Estimates, from a fitted model

Working with CuHgAsS3? Remember its ML-estimated band gap is 1.92 electron volts.
<!-- W0.71Si0.29Se2 ML-estimated band-gap energy: 1.3 eV -->
Among its properties, Sr3Ca0.92Zn0.08IrO6 has an ML-estimated band gap energy of 0.62 electron volts.
pretty sure the ML-estimated band gap of La4TlSbS9 [P41212, no. 92] is 2.09 eV
Cu3P0.9Bi0.1S4 (room temperature) — ML-estimated band-gap energy: 2.1 eV
The ML-estimated band gap energy of K2As2PdSe6 is 1.44 eV at ambient temperature.
A: Zn2NdGaTe5 (Cmc21, no. 36) has an ML-estimated band gap of 0.9 electronvolts.
La10In0.48Bi7.52O27 (room temperature) — ML-estimated energy gap: 3.05 eV